Q: What does ML-r²SCAN give for a (113) slab of Sr2In3N2 (space group Pmmn)?
A: The work function is 3.3 eV.

Q: What does ML-r2SCAN+U give for the (10-2) surface of TaVO4 (space group P21/c) (from the bulk band edges)?
A: The ionization energy is 6.2 eV.

Task: estimate the ML-r²SCAN result for CuPPt4Rh15 (space group I-4).
Answer: energy of formation -0.1 eV/atom

Q: What does an ML model of the bands' velocities (r2SCAN, with PBEsol's spin-orbit correction) give for Zr3Se (space group Pm-3n)?
A: The plasma energy in r2SCAN is 3.5 eV.